Mg2HfO4 (P2/c) by ML-r²SCAN+rVV10 => estimated direct-gap volume deformation potential aV -3.03 eV